Estimates, from a fitted model

For each compound: ML-estimated C12 [GPa]; ML-estimated bulk modulus K [GPa]; ML-estimated thermal conductivity κ [W/(m K)]; ML-estimated melting point T_m [K]; ML-estimated formation enthalpy [eV atom⁻¹]
Ca₁.₇Y₀.₁₂F₁.₃ | 22.8 44.9 11.4 1277 -2.6
Sr₇Mo₃ | 13.7 18.0 3.71 1006 0.18
Ca0.12Mn2.43Al1.98Fe0.47Si2.7Ge0.3O12 | 110 178 3.86 1660 -2.9
MnSn | 34.2 62 8.5 1144 -0.09
SBr₂ | 4.93 9.5 1.50 337 -0.16
Y2HfTe2S11 | 17.2 36.4 1.31 1182 -1.1
Co5Eu | 89 114 22.5 1494 -0.04
NaF₀.₈Br₀.₂ | 20.8 38.3 4.68 1173 -2.7
Ag₀.₇₄Au₀.₂₆ | 105 121 308 1223 -0.04
MnSiNi₂ | 158 168 27.5 1470 -0.44
Ni₀.₇Mo₀.₃ | 188 234 32.1 1655 -0.08
Rh0.33La2.67 | 24.3 29.8 3.20 1076 -0.24
Co₃Ga₂Si₃O₁₂ | 120 179 3.96 1688 -2.4
NiAlGa₂ | 65 106 40.9 914 -0.37
MoN₂ (P6₂22) | 185 308 54 1921 -0.24
NbMo₃ | 150 239 118 2601 -0.09
Rb₃La₂Br₉ | 11.8 16.6 0.59 909 -2.2
SrAu2F8 | 19.2 20.9 1.00 641 -2.0
Ni2.43Fe0.3525Mn0.1175Ba0.12Al1.98Si3O12 | 122 186 5.3 1804 -2.7
CdCu₃O₄ | 100 94 4.37 1284 -0.9
KHMoO4 | 23.8 23.8 1.73 799 -1.9
Er₃Al₃Ga₂Si | 51 86 16.9 1610 -0.66
VFeNi | 135 182 18.3 1462 -0.16
TePb2S4 | 16.4 27.4 0.74 873 -0.29
Au₀.₅₃Pd₀.₄₇ | 168 178 145 1469 -0.09
Ru₀.₈₅Ni₀.₁₅ | 195 290 68 2147 0.02
Pb₀.₄Bi₀.₆ | 35.2 40.3 7.5 502 -0.05
ZrAsP₂ | 63 108 9.4 1438 -0.8
K₂SBr₆ | 12.9 16.4 0.71 768 -0.9
CsLiO (Fm-3m) | 10.4 26.8 1.32 914 -1.6
CrPt₂ | 164 233 36.1 2018 -0.21
Ba₂CoH₆ | 20.6 38.0 2.31 1134 -0.52